These calculated values have been blurred a little, so none is exact.

Approximate DFT (r2SCAN) predicts the E_m (3D, upper bound) for In migration by the interstitial mechanism in HfSiO4 (I41/amd, zircon-type, charge +3) to be about 1.71 eV.
Based on approximate DFT (r2SCAN), the E_m (3D, upper bound) for Fe hopping between interstitial positions in zircon-type ZrSiO4 (#141, +3 charge state, unpaired electrons: 5) is estimated at about 1.38 eV.
For S migration by the interstitial mechanism in HfO2 (Pca21, polar orthorhombic, charge -2), the (0 1 0) in-plane migration barrier (upper bound) at the approximate DFT (r2SCAN) level of theory is about 1.6 eV.
Within approximate DFT (r2SCAN), the E_m (3D, upper bound) for Na migration by the interstitial mechanism in GeO2 (P3121, α-quartz, charge +1) (remark: 1 of the search's elastic bands or relaxations gave no result, which could hide a lower path) comes to about 1.3 eV.
The E_m (3D, upper bound) that approximate DFT (r2SCAN) assigns to Fe hopping between interstitial positions in α-quartz SiO2 (#154, +2 charge state, unpaired electrons: 4) is about 1.49 eV.
Going by approximate DFT (r2SCAN), the E_m (3D, upper bound) for diffusion of O-site S via O vacancies in α-quartz GeO2 (#152, neutral) (remark: The program warned of excitonic_instability at the lowest form or on the highest hop, so an electronic state may not be the lowest; At the highest saddle the closed shell isn't the lowest electronic state) should be 3.53 eV.
For reference, the approximate DFT (r2SCAN) E_m (3D, upper bound) for Sb hopping between interstitial positions in β-Ga2O3 (#12, +3 charge state) is about 2.35 eV.
For C migration by the interstitial mechanism in Ga2O3 (C2/m, β-phase, charge 0), the approximate DFT (r2SCAN) E_m (3D, upper bound) is 2.57 eV.
Within approximate DFT (r2SCAN), the (2 0 -1) in-plane migration barrier (upper bound) for Ni hopping between interstitial positions in θ-Al2O3 (#12, +2 charge state, unpaired electrons: 2) comes to about 1.41 eV.
For W hopping between interstitial positions in polar orthorhombic HfO2 (#29, +2 charge state), the approximate DFT (r2SCAN) E_m (3D, upper bound) is 4.08 eV.
With the approximate DFT (r2SCAN) functional, the E_m (3D, upper bound) for Zr hopping between interstitial positions in wurtzite ZnO (#186, +4 charge state) (remark: In r2SCAN another form that isn't compact lies up to 0.4 eV below the one that the barrier counts from) works out to 1.5 eV.
The value we adopt for the approximate DFT (r2SCAN) E_m (3D, upper bound) of Au hopping between interstitial positions in monoclinic HfO2 (#14, -1 charge state) (remark: The r2SCAN search in 96 sites also met a path whose top is at only about 1.6 eV) is about 3.70 eV.
